Estimates for ideal, clean interfaces

Pm-3m TiRu(111) on an I4/m Nb₅Te₄(100) substrate by ML-r2SCAN+rVV10 => work of separation (WoS) 2.39 J m-2
Pb(111) on MgTiO3(10−14) (ilmenite structure) by ML-r2SCAN+rVV10 (remark: this method failed a lab check: a work of adhesion's change between two substrates) => interfacial cleavage energy 0.46 J m-2
Ba(110) coating on ε-TaN-type TaN(11−20) by ML-r2SCAN+rVV10 (remark: this method has passed no lab check, and failed one on pairs that react) => interfacial cleavage energy 1.99 J m-2
Pm-3m CuAu₃(100) on a P4₂/mnm MoO₂(001) substrate by ML-r2SCAN+rVV10 => work of separation (WoS) 1.58 J m-2
P-3m1 PtTe2(0001) on F-43m GaP(111)B by ML-r2SCAN+rVV10 (remark: this method failed a lab check: work of separation) => work of separation (WoS) 0.52 J m-2
P4₂/mnm IrO₂(101) on a C2/m Ta₂Te₃(20-1) substrate by ML-r2SCAN+rVV10 => work of separation (WoS) 0.58 J m-2
P-62m TaN(11-20) on a P6/mmm BaAg₅(10-10) substrate by ML-r2SCAN+rVV10 => work of separation (WoS) 1.74 J m-2
Pnma Nb₂C(100) on a P2₁/c Ba₂TiO₄(001) substrate by ML-r2SCAN+rVV10 (remark: this method failed a lab check: work of separation) => work of separation (WoS) 1.62 J m-2
Fm-3m TiC(100) on a Pnma YF₃(010) substrate by ML-r2SCAN+rVV10 (remark: this method failed a lab check: work of separation) => work of separation (WoS) 0.44 J m-2
Immm Nb₃B₄(001) on a P6₃/mmc AlTi₄N₃(0001) substrate by ML-r2SCAN+rVV10 => work of separation (WoS) 4.44 J m-2
Fm-3m Na₂S(110) on a Pnma Ca₃SiO(001) substrate by ML-r2SCAN+rVV10 => work of separation (WoS) 0.76 J m-2
F-43m HfPdSn(110) on an I-42d CuGaS₂(110) substrate by ML-r2SCAN+rVV10 => work of separation (WoS) 1.63 J m-2
P6₃/mmc Re(0001) on a F-43m GaAs(111)B substrate by ML-r2SCAN+rVV10 (remark: this method failed a lab check: work of separation) => work of separation (WoS) 2.71 J m-2
Pm-3m HfRu(100) on a Pm-3m VRh₃(100) substrate by ML-r2SCAN+rVV10 => work of separation (WoS) 5.1 J m-2
R-3m Ti₅Al₂C₃(0001) on a Pm-3m TlCl(110) substrate by ML-r2SCAN+rVV10 (remark: this method failed a lab check: work of separation) => work of separation (WoS) 1.85 J m-2
R-3c Ti₂O₃(0001) on a Pm-3m TbZn(111) substrate by ML-r2SCAN+rVV10 => work of separation (WoS) 3.31 J m-2
Be(0001) coating on BaO(110) by ML-r2SCAN+rVV10 (remark: this method failed a lab check: a work of adhesion's change between two substrates) => interfacial cleavage energy 0.68 J m-2
Pm-3n Nb₃Te(100) on a P-42m AgIn₅Se₈(001) substrate by ML-r2SCAN+rVV10 (remark: this method failed a lab check: work of separation) => work of separation (WoS) 2.29 J m-2
Pm-3m TiIr3(110) on Fm-3m LaH2(111) by ML-r2SCAN+rVV10 => work of separation (WoS) 3.15 J m-2
Pnma La₂TiO₅(001) on a R-3m RbSmO₂(10-14) substrate by ML-r2SCAN+rVV10 => work of separation (WoS) 1.26 J m-2
Im-3m Nb(110) on a R-3m CdCN₂(01-12) substrate by ML-r2SCAN+rVV10 (remark: this method failed a lab check: work of separation) => work of separation (WoS) 2.82 J m-2
P6₃/mmc Mg(0001) on an I4₁/a SrMoO₄(001) substrate by ML-r2SCAN+rVV10 (remark: this method failed a lab check: work of separation) => work of separation (WoS) 0.59 J m-2
Fd-3m Si(110) on a P4/nmm WO₃(001) substrate by ML-r2SCAN+rVV10 => work of separation (WoS) 1.55 J m-2
CuAu(101) coating on V-terminated V₃Si(111) by ML-r2SCAN+rVV10 (remark: this method has passed no lab check, and failed one on pairs that react) => interfacial cleavage energy 3.49 J m-2
Fm-3m Ag(111) on Pm-3m LiTl(110) by ML-r2SCAN+rVV10 => work of separation (WoS) 1.5 J m-2
P-3m1 Co₂AlSi₂(0001) on a R-3m KLaTe₂(0001) substrate by ML-r2SCAN+rVV10 (remark: this method failed a lab check: work of separation) => work of separation (WoS) 0.38 J m-2
Ag(001) coating on InTaO₄(−111) by ML-r2SCAN+rVV10 (remark: this method failed a lab check: a work of adhesion's change between two substrates) => interfacial cleavage energy 0.82 J m-2
P6₃/mmc Ho(0001) on a Fm-3m CoSi₂(111) substrate by ML-r2SCAN+rVV10 => work of separation (WoS) 4.13 J m-2
C2/m Ni3Sn4(100) on R-3m RbLuS2(0001) by ML-r2SCAN+rVV10 (remark: this method failed a lab check: work of separation) => work of separation (WoS) 0.37 J m-2
P4/mmm MnIr(110) on P4/mbm V3B2(100) by ML-r2SCAN+rVV10 => work of separation (WoS) 5.2 J m-2
Fm-3m K₂O(110) on a P4₂/mnm SnO₂(110) substrate by ML-r2SCAN+rVV10 => work of separation (WoS) 1.7 J m-2
P-3m1 SrZn2As2(10-11) on Ibam Ba2ZnAs2(110) by ML-r2SCAN+rVV10 => work of separation (WoS) 0.64 J m-2